Formula & Space group & Functional & Effective mass of holes [m₀] \\
\hline
SnZnRbCs & Amm2 & ML-DFT (r2SCAN) & 1.29 \\
Mg$_{9}$Sr$_{2}$K$_{16}$NF$_{35}$ & Imm2 & ML-r²SCAN+rVV10 & 7.9 \\
Te2F2 & Fdd2 & ML-r²SCAN+rVV10 & 0.90 \\
LiNbRhIn & F-43m & ML-DFT (r2SCAN) & 0.51 \\
ScCsSrSe$_{2}$Te & Cmcm & ML-DFT (r2SCAN) & 0.62 \\
VLi$_{4}$F$_{7}$ & F$\bar{4}$3m & ML-r²SCAN+U & 28.2 \\
TlScAs$_{2}$O$_{8}$ & I$\bar{4}$m2 & ML-DFT (r2SCAN) & 2.76 \\
MnSrGeO$_{5}$ & Cmce & ML-r²SCAN+U & 3.02 \\